# Learned estimates of DFT results for known or invented materials (not calculations)

[ML-r2SCAN+rVV10] melt-quenched amorphous strontium silicon oxide (Si/(Sr+Si) = 0.19) (remark: a learned potential made the glass): ρ = 4.26 g cm⁻³
[ML-DFT (r2SCAN)] Zn3Ni on amorphous Al2O3 (remark: a learned potential made the glass): rigid work of separation = 0.80 J m⁻²
[ML-r2SCAN+rVV10 with HSE06 band edges] Rh(111) on top of BAs(110) (zinc blende type): barrier height ΦBn = 1.55 eV
[ML-r2SCAN+rVV10] Pm3̄m LiTl(100) deposited on Fm3̄m Cu(111) (remark: this method failed a lab check): work of interfacial separation = 1.95 J m⁻²
[ML-DFT (r2SCAN)] melt-quenched amorphous AlSiLaTiOx (Al:Si:La:Ti = 59:19:17:5) (remark: a learned potential made the glass): E_form = -3.22 eV per atom
[ML-DFT (r2SCAN)] Li₃Fe(BO₃)₂ in P2₁/c (remark: without LO-TO splitting): ω_max(Γ) = 1368 cm^-1
[ML-r2SCAN+rVV10] Rh(111) on top of N-ended Ta₂N(112̄1) (ε-Fe2N type) (remark: this method failed a lab check): work of separation (WoS) = 3.44 J m⁻²
[ML-DFT (r2SCAN)] Cu₂GaSbSe₄ in I4̄2m: hole mass = 0.82 m0
[ML-DFT (r2SCAN)] ZnSiAs₂ in I4̄2d: high-frequency dielectric constant ε∞ (r2SCAN) = 11.0
[an ML model of a dielectric-dependent hybrid + spin-orbit coupling] interface of La₀.₅Y₀.₅ScO₃ with Ca₀.₅Pb₀.₅Hf₀.₂₅Ge₀.₇₅O₃, coherently strained to (001)-oriented KNb₀.₅Sb₀.₅O₃ (remark: this method failed a lab check): barrier height for holes going from La₀.₅Y₀.₅ScO₃ to Ca₀.₅Pb₀.₅Hf₀.₂₅Ge₀.₇₅O₃ = -0.92 eV
[ML-r2SCAN with HSE06 band edges] film of ScSi on O-terminated diamond(100) (remark: this method failed a lab check): barrier height ΦBn = 3.27 eV
[ML-r2SCAN+rVV10] α-In₂Se₃ monolayer (tetrahedral In down) in contact with Fe(110): unrelaxed W_sep = 3.77 J m⁻²
[ML-r2SCAN with HSE06 band edges] K₂Zn₃SiAs₄ in C222, O_{As} center, under the most favorable growth conditions for the defect (remark: further charges may be stable): defect formation energy with EF halfway between the VBM and CBM = 1.58 eV
[ML-DFT (r2SCAN)] BaBiAuTe₃ in P2₁/m, Au_Ba–Ba_Au double antisite, charge: 0: energy required to interchange two atoms on nearby lattice sites = 2.10 eV
[ML-DFT (r2SCAN)] Cu₂PtAl₃ in P4/mmm: shear modulus = 53 GPa
[ML-r2SCAN+rVV10] bilayer ZrO2 (remark: this method failed a lab check): interlayer separation energy = 0.399 J m⁻²